Task: estimate the ML-r2SCAN, quasi-harmonic to first order result for Ag1 La2 Zn3 (Fmmm, orthorhombic).
Answer: average linear CTE at 300 K (r2SCAN) 14.6 ppm/K

Task: estimate the ML-r2SCAN, quasi-harmonic to first order result for Mn1 O4 Se1 (I-4, tetragonal).
Answer: average linear CTE at 300 K (r2SCAN) 13.1 ppm/K

Task: estimate the ML-r2SCAN, quasi-harmonic to first order result for Cr12 Ir1 Ru11 (P4/mmm, tetragonal).
Answer: average linear CTE at 300 K (r2SCAN) 8.7 ppm/K

Task: estimate the ML-r2SCAN, quasi-harmonic to first order result for Cu3 Ga15 Ru1 Ti1 (Pm, monoclinic).
Answer: average linear CTE at 300 K (r2SCAN) 16.1 ppm/K